Surrogate-model predictions

Task: estimate the ML-hybrid DFT (HSE06) result for the Au_Si-Sn_Ge complex in zinc-blende SiGe (alloy in an ordered configuration).
Answer: Eb for (Au_Si–Sn_Ge)^{-2} formed from Au_Si^{-2} + Sn_Ge^{0} (positive means attraction) 0.12 eV

Task: estimate the ML-estimated DFT (r2SCAN) result for As migration by the vacancy mechanism in TiSi2 (Fddd) (C54, on Ti's site, paired with a vacancy of Ti).
Answer: migration barrier 3.74 eV

Task: estimate the estimated hybrid DFT (HSE06) result for the Li_Cu-N_i complex in Cu2O (Pn-3m) (remark: shallow levels aren't counted).
Answer: (-1/0) defect level below the bottom of the conduction band 0.86 eV

Q: What does estimated hybrid DFT (HSE06) give for the B_Si-Zr_Si complex in 4H-SiC?
A: The Eb for (B_Si–Zr_Si)^{-1} formed from B_Si^{-1} + Zr_Si^{0} (positive means attraction) is 0.23 eV.

Task: estimate the ML-DFT (r2SCAN) result for As migration by the vacancy mechanism in W (Im-3m) (bcc, on W's site, paired with a vacancy of W).
Answer: migration barrier 2.09 eV

Task: estimate the ML-hybrid DFT (HSE06) result for Mg on Sn's site next to N on O's site in rutile SnO2 (P42/mnm).
Answer: Eb for (Mg_Sn–N_O)^{+3} formed from Mg_Sn^{-1} + N_O^{+4} (positive means attraction) 4.15 eV

Task: estimate the surrogate hybrid DFT (HSE06) result for the As_Si-Na_i complex in alpha-quartz SiO2.
Answer: Eb for (As_Si–Na_i)^{0} formed from As_Si^{-1} + Na_i^{+1} (positive means attraction) 1.65 eV

Q: What does surrogate hybrid DFT (HSE06) give for the I_O-W_Al complex in theta-Al2O3?
A: The Eb for neutral defects (positive means attraction) is 2.14 eV.

Task: estimate the ML-predicted hybrid DFT (HSE06) result for the Ti_Al-Ti_La complex in rhombohedral LaAlO3 (remark: shallow levels aren't counted).
Answer: (-1/0) defect level above the top of the valence band 4.51 eV

Task: estimate the estimated hybrid DFT (HSE06) result for the Lu_Hf-W_Hf complex in HfO2 (Pca21).
Answer: Eb for (Lu_Hf–W_Hf)^{-2} formed from Lu_Hf^{-1} + W_Hf^{-1} (positive means attraction) -0.08 eV

Task: estimate the estimated hybrid DFT (HSE06) result for interstitial F next to interstitial H in zinc-blende GaP (F-43m).
Answer: Eb for neutral defects (positive means attraction) 2.59 eV

Q: What does estimated hybrid DFT (HSE06) give for the C_Y-Sb_Y complex in bixbyite Y2O3?
A: The Eb for EF at midgap (positive means attraction) is 0.78 eV.